Task: estimate the ML-DFT (r2SCAN) result for Cu₄HgTe₂(221) (space group P4/mmm, No. 123).
Answer: specific surface energy 0.22 J m⁻²